Surrogate-model predictions

estimated r2SCAN+rVV10 run on C2/m TiO(001)/Fm-3m VN(100) interface finished: ideal work of separation = 2.13 J m⁻²
estimated r2SCAN+rVV10 run on Im-3m Li(100) on Cmcm HfSi2(001) finished: ideal work of separation = 1.88 J m⁻²